These calculated values have been blurred a little, so none is exact

According to approximate HSE06, C on O's site next to In on Ga's site in monoclinic Ga2O3 (remark: the host may rearrange around C_O–In_Ga(+2)) has a +3/+2 level relative to the VBM of 2.59 eV.
According to approximate HSE06, one Mg atom in place of a host Hf atom as a nearest neighbour of Mg on the Hf sublattice in monoclinic HfO2 in P21/c (remark: Mg_Hf–Mg_Hf(-4) may not be converged) has an energy gain upon Mg_Hf(-2) + Mg_Hf(-2) → Mg_Hf–Mg_Hf(-4) of -0.31 eV.
At the approximate HSE06 level, germanium at an aluminum site next to a V_O vacancy in alpha-Al2O3 in R-3c (remark: Ge_Al–v_O can rearrange into a lower defect) shows an energy lowering upon pairing, Ge_Al(0) + v_O(0) → Ge_Al–v_O(0) of 1.9 eV.